Q: What does ML-r²SCAN give for Co<sub>68</sub>Hf<sub>6</sub>P<sub>26</sub> metallic glass (at.%) (remark: a learned potential made the glass; the modulus is about 15% above a fully relaxed glass's)?
A: The elastic modulus is 173 GPa.

Task: estimate the ML-r²SCAN+rVV10 result for amorphous Hf47Nb25Si22C6 oxide (remark: a learned potential made the glass).
Answer: elastic modulus 94 GPa

Q: What does ML-r²SCAN+rVV10 give for a-ZrO<sub>2</sub>–TiO<sub>2</sub>–SiO<sub>2</sub> (42 mol% ZrO<sub>2</sub>, 39 mol% TiO<sub>2</sub>, 19 mol% SiO<sub>2</sub>) (remark: a learned potential made the glass)?
A: The elastic modulus is 114 GPa.

Q: What does ML-r²SCAN+rVV10 give for amorphous Si40Mo28Zr22Al10 oxide (remark: a learned potential made the glass)?
A: The elastic modulus is 62 GPa.